Machine-learning estimates

[ML-r²SCAN+U shifted to the HSE06 gap] CaP2O4 (C222_1, no. 20): refractive index nc at 589 nm = 1.8
[ML-r²SCAN shifted to the HSE06 gap] BiMg2O2(AsO4) (Pnma, no. 62): refractive index nc at 589 nm = 1.9
[ML-r²SCAN+rVV10 shifted to the HSE06 gap] SnCl4 (P2_1/c, no. 14): refractive index nc at 589 nm = 1.8
[ML-r²SCAN shifted to the HSE06 gap] Zr2Ti2V2Te5O5 (Cmcm): refractive index nc at 589 nm = 3.2